MoCaSrBaO6 (Cm) by ML-r2SCAN meta-GGA => band-gap shift per unit pressure 13 meV/GPa
CaGaON (Pca21) by ML-r2SCAN meta-GGA => band-gap shift per unit pressure 46 meV/GPa
Ni4SrO5 (P1) by ML-r2SCAN+U => band-gap shift per unit pressure -7 meV/GPa
Al2GeSe4 (Imm2) by ML-r2SCAN+rVV10 => band-gap shift per unit pressure -32 meV/GPa
Ba3Te2MoO9 (C2/m) by ML-r2SCAN+U => band-gap shift per unit pressure -45 meV/GPa
ZnSrOS (P212121) by ML-r2SCAN meta-GGA => band-gap shift per unit pressure 54 meV/GPa
MoTiBaO6 (P312) by ML-r2SCAN meta-GGA => band-gap shift per unit pressure 1 meV/GPa
MgF2 (Fm-3m) by ML-r2SCAN+U => band-gap shift per unit pressure 64 meV/GPa
AuPa3Y11K6F57 (C2/c) by ML-r2SCAN meta-GGA => band-gap shift per unit pressure 8 meV/GPa
LaSmY6S12 (P21/c) by ML-r2SCAN meta-GGA (remark: 4f levels left out) => band-gap shift per unit pressure -28 meV/GPa
SeF4 (Pc) by ML-r2SCAN+rVV10 => band-gap shift per unit pressure -58 meV/GPa
Sr2Cu2FeBO7 (Ima2) by ML-r2SCAN+U => band-gap shift per unit pressure 3 meV/GPa